About these data: all values are estimated by a machine-learned model of the named method and are neither calculated nor measured. Some random noise has been added.

The ML-HSE06 prediction for the interstitial-to-cluster binding energy of an interstitial Mo atom attached to the dopant-decorated vacancy N4V in silicon (remark: all defects neutral) is -0.3 eV.
Within the ML-HSE06 approximation, the neutral complex binding energy for the first-neighbour pair formed by Pd at a site normally held by Si and the Mg-on-Si substitution in SiGe, ordered as zinc blende (the real alloy is random) takes the value about 0.37 eV.
[ML-r2SCAN] The interface segregation energy (referenced to the dopant inside the semiconductor, negative if the best interface site attracts it) for the Ru_i defect in the interfacial region of NbSi2/Ge(110) (remark: an idealized interface) is -2.9 eV.
Based on ML-r2SCAN, the dopant segregation energy for the Co interstitial at the buried interface of HfZn2 (relaxed from COD 7221109)-covered Si(110) (remark: an idealized interface) is estimated at -2.6 eV.
The table lists the ML-HSE06 pair dissociation energy (energy needed to split the neutral pair into isolated neutral defects) for the nearest-neighbour configuration of one Cd atom in place of a host Ga atom and substitutional Au on the Ga site in β-Ga2O3 as 0.6 eV.
At the ML-r2SCAN+rVV10 level, the film-substrate work of separation (including relaxation, with the impurity remaining on the surface where it is more stable) for an overlayer of Pd(111) on Mo2C(111) (ζ-Fe2N structure) with B at 0.73 monolayer coverage at the buried interface (remark: this method has passed no lab check, and failed one on pairs that react) is 4.0 J/m2.
Here the neutral-interstitial binding energy for an interstitial Nb atom bound to the dopant-decorated vacancy InV in Si (Fd-3m) is given by ML-HSE06 as 2.25 eV.
For B occupying one Ge site at the interface of Al on Ge(001) (remark: an idealized interface), the ML-r2SCAN segregation energy is -0.3 eV.
